Estimates from a network trained on simulations for materials that may not exist:

According to ML-DFT (r2SCAN), a neutral Cu vacancy in Cu3Se2O (Cmcm) (Cu-rich) has an E_f of 0.8 eV.
According to ML-DFT (r2SCAN), a (0001)-oriented Pt3Zn2Ga surface (No. 164) has a surface formation energy of 1.2 J m-2.